Every entry in this file is a machine-learned estimate of what the listed functional would return, not a calculated or measured result. Some random noise has been added.

Entry for an extra N atom between lattice sites at the interface that Si(110) forms with ScIr (remark: an idealized interface): estimated r2SCAN solute segregation energy (energy with the dopant at its preferred interface site less that with it in the semiconductor) = about -1.4 eV.
In the estimated r2SCAN+rVV10 description of Mo(110) deposited over F impurities at 1.2e15 cm⁻² on B-terminated TiB2(0001) (aluminium diboride structure) (remark: this method has passed no lab check, and failed one on pairs that react), the separation energy per unit area (after relaxation, impurity kept on the side that minimizes the energy) is 0.6 J/m2.
The estimated HSE06 binding energy for neutral defects (positive if bound) for Al on Si's site next to Nb on Si's site in diamond cubic Si (Fd-3m) is 1.2 eV.
For a substitutional Zr impurity at the Al site adjacent to a substitutional C impurity at the O site (Zr(Al)–C(O)) in θ-Al2O3, estimated HSE06 gives the binding energy of the complex (neutral defects, energy cost of separating the pair) as about 2.4 eV.
For the W interstitial located at the SiGe(110)/Nb3Ge boundary (remark: an idealized interface), we find the estimated r2SCAN segregation energy (dopant energy at the best interface site minus that inside the semiconductor) to be -2.26 eV.
Result for one O atom in an interstitial position at the interface between V3Ge (relaxed from COD 1538974) and Si(001) (remark: an idealized interface), estimated r2SCAN level, dopant segregation energy (positive if the dopant prefers the semiconductor interior to every interface site): 0.6 eV.
Checked the estimated HSE06 pairing energy for neutral defects (energy cost of separating the pair) for a vacancy–titanium defect pair (V$_\text{P}$–Ti$_\text{Ga}$) in zincblende GaP and got about 1.2 eV.
The estimated r2SCAN best-site segregation energy for the LaB6/Si(111) heterointerface hosting the Mn_i defect (remark: an idealized interface) is -1.8 eV.
If you need the work of separation (relaxed separated slabs minus the joined interface, per unit area, with the impurity on its preferred side) for Re(0001) on Hf-terminated SrHfO3(010) (orthorhombic perovskite structure) with O at an areal density of 2.0 nm^-2 where the two meet (remark: not checked against measurements), estimated r2SCAN gives about 1.03 J/m2.
